Estimates, from a fitted model

# ML-estimated bulk modulus [gigapascals]
intermetallic Mn3.4Sn0.6 = 90
MnGeTiO6 = 200
CaPbO3 = 130
Bi0.27Te0.73Pd = 90
PrSbSe = 68
PrCrAs3 (praseodymium chromium arsenide) = 100
Er1.8Ho0.2Sn2O7 (erbium holmium tin oxide) = 200
Ru0.3Ir0.7O2 (ruthenium iridium oxide) = 290
Mg2CdI6 (magnesium cadmium iodide) = 19
Ca5As3 = 48
FeCoReOs = 310
Zr0.94Sn0.06Se3.1 (zirconium tin selenide) = 39
Lu2FeSO6 = 110
TbCdTl = 63
NH4As4S6Br = 16
YAg2Ge2 (yttrium silver germanide) = 90
Ba2FeF7 = 52
BaAgAs2 (barium silver arsenide) (P4/nmm, no. 129) = 50
CuB2F8 = 15
Mg0.97Mn0.03H2O2 = 41
Cd3F5Te2Y = 53
Zn2NiTeO6 = 170
Lu2O7Ru2 = 210
P-1 MnRu(PSe4)2 = 29